All values below are estimates from a machine-learned model of what the named method would give, not calculations or measurements. Some random noise has been added.

Note that the surrogate HSE06 binding energy of the complex (neutral pair from neutral constituents, energy cost of separating the pair) for sodium on the germanium site complexed with indium on the silicon site (NaGe–InSi) in zinc-blende SiGe (No. 216, alloy in an ordered configuration) is 0.9 eV.
Next is the dopant-decorated vacancy SC2V in diamond-cubic Ge (Fd$\bar{3}$m), where surrogate HSE06 puts the vacancy-dopant cluster binding energy (amount by which the neutral cluster lies below all its isolated neutral parts) at about 2.9 eV.
Note that the surrogate r²SCAN dopant segregation energy for bismuth on the Si sublattice at the MoAl5/Si(111) interface (remark: an idealized interface) is -0.94 eV.
Estimated segregation energy for the Li_i defect located at the Si(111)/ZrGe boundary (remark: an idealized interface) (surrogate r²SCAN): 0.0 eV.
For a system consisting of B on Ge's site next to interstitial Cu in diamond-cubic Ge (Fd-3m), the surrogate HSE06 binding energy (positive if they attract) (between neutral defects) is 1.2 eV.
With exchange and correlation described by surrogate r2SCAN+rVV10, the relaxed adhesion energy (work per area to split the interface, minimized over which surface keeps the impurity) for the Ag(001)/IrO2(100) stack with 13.0 sulfur atoms per square nanometre between the layers (remark: this method has passed no lab check, and failed one on pairs that react) is 1.7 J m⁻².
Surrogate HSE06 puts the binding energy (positive if they attract) (between neutral defects) for C on Ge's site next to interstitial Co in zinc-blende SiGe (F-43m, an ordered alloy) at about 0.6 eV.
Based on surrogate HSE06, the complex binding energy for neutral pair from neutral constituents (energy released on pairing) for a complex of a substitutional F impurity and a substitutional S impurity in diamond cubic Si is estimated at 2.4 eV.
We consider a single scandium adatom in the first coordination shell of a single silicon atom replacing Mo in monolayer MoTe2, for which the surrogate HSE06 neutral-pair binding energy is about 3.1 eV.
For the energy of segregation (dopant at the optimal interface site minus dopant in the semiconductor) for one manganese atom in an interstitial position where V3Ge (relaxed from COD 1538974) meets Si(001) (remark: an idealized interface), the surrogate r²SCAN value is about -2.8 eV.
Our surrogate HSE06 estimate of the binding energy (positive if they attract) (between neutral defects) for a complex of fluorine at the nitrogen position and arsenic at the nitrogen position (FN–AsN) in c-boron nitride is about 0.9 eV.
For a pair made of a Na interstitial defect and substitutional N (Na_i–N_Si) in Si, the surrogate HSE06 binding energy (positive if they attract) (between neutral defects) is about 1.1 eV.
The surrogate HSE06 value of the pairing energy for neutral defects (positive = bound) for a fluorine atom occupying an arsenic lattice site next to a fluorine atom occupying an arsenic lattice site (F_As–F_As) in cubic BAs (F4̄3m, No. 216) is 1.4 eV.
For As on O's site next to Ge on Sn's site in alpha-SnO (P4/nmm), the binding energy (positive if they attract) (between neutral defects) expected from surrogate HSE06 is about 0.33 eV.
Surrogate HSE06 puts the binding energy (positive if they attract) (between neutral defects) for a defect pair of substitutional Al on the Ga site and substitutional Te on the P site in zinc-blende GaP (F4̄3m, #216) at about 0.6 eV.
The surrogate HSE06 prediction for the E$_{bind}$ (neutral pair from neutral constituents, positive if bound) of the $\mathrm{V_{O}}$-$\mathrm{C_{O}}$ associate in cubic scandium oxide (Ia$\bar{3}$, no. 206) is about 2.84 eV.
The interfacial dopant segregation energy that surrogate r²SCAN assigns to an interface between Ca and Si(001) containing a single nitrogen atom replacing Si (remark: an idealized interface) is -3.4 eV.
In the case of an interstitial nickel atom at the interface that Si(110) forms with BaGe6 (remark: an idealized interface), the interface segregation energy (lowest-energy interface site minus semiconductor bulk site) from surrogate r²SCAN is -0.8 eV.
